These calculated values have been blurred a little, so none is exact

monoclinic hafnium(IV) oxide, diffusion of interstitial Be, q=+2
functional: approximate r²SCAN
migration energy (Em) parallel to [0 0 1]: 0.43 eV